According to ML-r2SCAN+rVV10 shifted to the HSE06 gap, B<sub>2</sub>H<sub>3</sub>CuP<sub>4</sub> (P2<sub>1</sub>/c, no. 14) has a refractive index in the long-wavelength limit of 2.74.